Surrogate-model predictions for real and hypothetical materials (not calculations):

At the ML-r2SCAN meta-GGA level, Ti4Bi4SbRu2Rh (P-1) shows a gap slope with pressure of 6 meV/GPa.